Properties predicted by machine learning for real and hypothetical materials.

crystal; symmetry; system; functional; remark; ionization energy [eV]
(21-31) hexagonal Mg4TeS3 surface; P-6; from the bulk band edges; ML-r²SCAN+rVV10; -; 5.85
(107) tetragonal calcium zirconium sulfide Ca3Zr2S7 surface; I4/mmm; from the bulk band edges; ML-HSE; -; 5.77
RbK3Zn2Sn2; Pm; (001) surface, from the bulk band edges; ML-HSE; -; 1.90
(1110) tetragonal Be5O3Se2 surface; I-4m2; from the bulk band edges; ML-r²SCAN; -; 5.88
(110) orthorhombic NaSm(BH4)4 surface; C2221; from the bulk band edges; ML-HSE; 4f levels left out; 8.71
triclinic SnVO(RuO4); P-1; (010) facet, from the bulk band edges; ML-r²SCAN+U; -; 5.11
(01-15) rhombohedral Y2CS surface; R3m; from the bulk band edges; ML-r²SCAN; -; 3.44
(100) orthorhombic dysprosium gallium sulfide Dy3GaS6 surface; Cmc21; from the bulk band edges; ML-r²SCAN; 4f levels left out; 5.79
BaAg6O4; Cmmm; (021) surface, from the bulk band edges; ML-r²SCAN; -; 4.68
(101) tetragonal Ca2GeB2O7 surface; P-421m; from the bulk band edges; ML-HSE; -; 7.49
(101) tetragonal aluminum bismuth antimonide Al2BiSb surface; I-42d; from the bulk band edges; ML-r²SCAN; -; 4.75
(010) monoclinic Tl2Zn(CrO4)2·6H2O surface; P21/c; from the bulk band edges; ML-r²SCAN; -; 6.82
(001) monoclinic K2LiCo(CN)6 surface; P21/c; from the bulk band edges; ML-r²SCAN; -; 7.51
(101) chiolite-type K5V3F14 surface; -; from the bulk band edges; ML-HSE; -; 5.45
(101) tetragonal mercury indium aluminum selenide HgInAlSe4 surface; I-4; from the bulk band edges; ML-HSE; -; 6.58
(001) monoclinic C11H9N5O surface; P21; from the bulk band edges; ML-r²SCAN; -; 5.96
(10-2) monoclinic strontium copper chromium fluoride SrCuCrF6 surface; C2/c; from the bulk band edges; ML-HSE; -; 6.00
(211) tetragonal bismuth oxytelluride surface; I4/mmm; from the bulk band edges; ML-r²SCAN; -; 4.34
PbSn(AsSe4)2; C2/m; (100) surface, from the bulk band edges; ML-r²SCAN; -; 5.76
SrZrF6; Cmme; (201) surface, from the bulk band edges; ML-HSE; -; 10.56
(001) tetragonal GaBP2 surface; P-4m2; from the bulk band edges; ML-HSE; -; 5.06
Gd4SnO8; C2/m; (15-1) surface, from the bulk band edges; ML-r²SCAN; -; 6.04
(001) monoclinic indium(II) chloride surface; C2/m; from the bulk band edges; ML-HSE; -; 7.18
(100) orthorhombic Mn(OH)Cl surface; Pnma; from the bulk band edges; ML-HSE; -; 6.92
(100) orthorhombic calcium metatantalate surface; Pmma; from the bulk band edges; ML-HSE; -; 7.36
(11-3) triclinic zirconium titanium oxide ZrTi3O8 surface; P-1; from the bulk band edges; ML-r²SCAN; -; 7.43
(001) orthorhombic bismuth gold rhodium sulfide BiAuRhS3 surface; P212121; from the bulk band edges; ML-r²SCAN; -; 5.29
Bi3PO7; P-1; (1-10) surface, from the bulk band edges; ML-r²SCAN; -; 5.79
(001) tetragonal CaCdMoWO8 surface; I41/a; from the bulk band edges; ML-HSE; -; 8.67
Zn8Si3Ge4CN16; I-42m; (110) surface, from the bulk band edges; ML-r²SCAN; -; 6.22
(10-1) monoclinic vanadium fluoride V3F14 surface; P21/c; from the bulk band edges; ML-r²SCAN; -; 9.08
Sc4N2Te2Se; C2/m; (001) surface, from the bulk band edges; ML-HSE; -; 5.65